Estimated by a model fitted to DFT

Task: estimate the ML-estimated r²SCAN+rVV10 result for cubic LaSn₃ (100) deposited on orthorhombic BaI₂ (100) (remark: this method failed a lab check: work of separation).
Answer: work of interfacial separation 0.6 J/m^2